{"compound": "(121) LuLi3N2 surface", "space_group": "#72", "method": "ML-r2SCAN", "ionization energy [eV]": 2.70}
{"compound": "(10-14) Ca2NI surface", "space_group": "#166", "method": "ML-r2SCAN+rVV10", "ionization energy [eV]": 4.10}
{"compound": "ZnSiSb2", "space_group": "I-42d", "system": "(101) surface", "method": "ML-r2SCAN", "ionization energy [eV]": 4.57}
{"compound": "Cs3Sr2PaS6", "space_group": "C2/m", "system": "(201) surface", "method": "ML-r2SCAN+rVV10", "ionization energy [eV]": 3.85}
{"compound": "(0001) Bi2Al2RaO7 surface", "space_group": "#155", "method": "ML-r2SCAN", "ionization energy [eV]": 4.64}
{"compound": "(001) FeLi2GeSe4 surface", "space_group": "#121", "method": "ML-r2SCAN", "ionization energy [eV]": 4.42}
{"compound": "(20-1) Al2GaTe3 surface", "space_group": "#12", "method": "ML-r2SCAN+D4", "ionization energy [eV]": 5.26}
{"compound": "ScZn2Sb3Te8", "space_group": "Pbca", "system": "(100) surface", "method": "ML-r2SCAN", "ionization energy [eV]": 5.08}
{"compound": "LiHoTe2", "space_group": "R-3m", "system": "(10-14) surface", "method": "ML-r2SCAN+rVV10", "remark": "4f levels left out", "ionization energy [eV]": 5.04}
{"compound": "(100) AlBiO3 surface", "space_group": "#140", "method": "ML-r2SCAN", "ionization energy [eV]": 6.04}
{"compound": "BiNbO4", "space_group": "C2/c", "system": "(010) surface", "method": "ML-r2SCAN", "ionization energy [eV]": 6.77}
{"compound": "(102) MgLi2Se2 surface", "space_group": "#137", "method": "ML-r2SCAN+rVV10", "ionization energy [eV]": 5.48}
{"compound": "RaOs2F12", "space_group": "P-1", "system": "(100) surface", "method": "ML-r2SCAN+rVV10", "ionization energy [eV]": 8.21}
{"compound": "(11-1) Ta4HgO11 surface", "space_group": "#15", "method": "ML-r2SCAN", "ionization energy [eV]": 7.59}
{"compound": "(100) CaK2Ge surface", "space_group": "#25", "method": "ML-r2SCAN", "ionization energy [eV]": 1.82}
{"compound": "(021) olivine-type Mg2SiSe4 surface", "method": "ML-r2SCAN+rVV10", "ionization energy [eV]": 6.00}
{"compound": "(010) ZnFr2Sb2 surface", "space_group": "#63", "method": "ML-r2SCAN", "ionization energy [eV]": 2.03}
{"compound": "(100) MoNa3F6 surface", "space_group": "#225", "method": "ML-r2SCAN+U", "ionization energy [eV]": 4.67}
{"compound": "(001) CdTl2OCl2 surface", "space_group": "#71", "method": "ML-r2SCAN", "ionization energy [eV]": 5.59}
{"compound": "Li9Mg6AuSeF22", "space_group": "P-6m2", "system": "(11-20) surface", "method": "ML-r2SCAN", "ionization energy [eV]": 5.97}
{"compound": "(0001) AlBeBON2 surface", "space_group": "#160", "method": "ML-r2SCAN+rVV10", "ionization energy [eV]": 5.79}
{"compound": "(103) ZnMg2O3 surface", "space_group": "#71", "method": "ML-r2SCAN", "ionization energy [eV]": 5.03}
{"compound": "(100) LiYSe2O8 surface", "space_group": "#82", "method": "ML-r2SCAN", "ionization energy [eV]": 8.23}
{"compound": "(001) SnRb2S5 surface", "space_group": "#140", "method": "ML-r2SCAN+rVV10", "ionization energy [eV]": 4.62}